Q: What does ML-r2SCAN give for Ba6Cr6Ge5Te2S18 [F-43m]?
A: The K0 is 46.0 GPa.

Task: estimate the ML-r2SCAN+rVV10 result for InSb3S6 [P2_1/m, no. 11].
Answer: K0 28.2 GPa